Estimates, from a fitted model

For each compound: ML-estimated photoelectric threshold [electronvolts]; ML-estimated melting point [K]; ML-estimated incompressibility [GPa]; ML-estimated mean atomic volume [Å³]
Sb6.8Te9As1.2 = 4.6, 780, 38, 31.1
Ge3H19C5Br9N10 = 6.9, 414, 10, 15.41
Na3AlO4F3 = 6.3, 953, 56, 11.77
ZrS0.22Se1.78 = 6.3, 1536, 37, 24.8
Cu3AlS3 = 5.5, 1296, 80, 16.82
Li2InAgTe2S = 5.7, 967, 31, 25.8
InAs0.04P0.96 = 5.8, 1278, 68, 25.4
BaTiTeF = 3.6, 1577, 50, 24.1
K2WS4 = 5.7, 904, 16, 28.1
Ag3BiS3 = 5.4, 840, 32, 22.1
HfBr4 = 7.8, 685, 12, 32.7
Na0.3Li1.7O = 5.0, 1400, 75, 9.02
CsLi2Sb = 2.8, 1017, 17, 30.4
FeCuTeF = 4.9, 1066, 54, 16.77
Zn1.41Sn0.59N2 = 5.7, 1577, 140, 12.56
Si2S3 = 6.6, 936, 19, 23.2
Li3GdSb2 = 4.1, 1421, 43, 21.5
ZrS0.96Se1.04 = 6.5, 1555, 37, 23.9
BeHgTe2 = 5.5, 1054, 50, 27.1
Cs3CeBr6 = 4.7, 984, 13, 43.6